ML-r2SCAN meta-GGA gives Y2AcN3 (space group P21212) a ρ of 7.23 g/cm³.